To the reader: each result here is what a machine-learned model estimates the named functional would give, not a calculation or measurement. Some random noise has been added.

Estimated HSE06 puts the interstitial trapping energy for a single Cl interstitial attached to a complex of one vacancy and three B on adjoining lattice sites in Si (Fd-3m) (remark: all defects neutral) at about 5.0 eV.
According to estimated r2SCAN, the dopant segregation energy (positive if the dopant prefers the semiconductor interior to every interface site) for the Te-on-Si substitution at the buried interface of Ta3Sn-covered Si(111) (remark: an idealized interface) equals about -1.9 eV.
The total binding energy for the vacancy-dopant cluster N2SbV in Ge (Fd-3m) (remark: all defects neutral), according to estimated HSE06, is 4.87 eV.
Method: estimated r2SCAN; property: interfacial work of separation; structure: Mg(0001) on rock salt-type LiF(110) with Mn at 5.1 atoms per nm² between them (remark: not checked against measurements); value: 0.99 J/m².
Density functional theory with estimated HSE06 puts the neutral-state binding energy for a defect pair in SiC (P63mc) with interstitial Zn next to the H-on-C substitution at 4.5 eV.
For one Au atom in an interstitial position bound to a vacancy whose nearest neighbours include two Te in germanium (remark: all defects neutral), the estimated HSE06 interstitial trapping energy is 3.19 eV.
Density functional theory with estimated HSE06 puts the complex binding energy (sum of the two neutral formation energies minus that of the neutral pair) for the first-neighbour pair formed by a single vanadium interstitial and Pt on the Si sublattice in β-Si3N4 at about 5.86 eV.
Density functional theory with estimated HSE06 puts the interstitial detachment energy (cost of moving the added interstitial far from the cluster, all species neutral) for the dopant-decorated vacancy Sb3V in silicon after capturing the Ag interstitial at 2.86 eV.
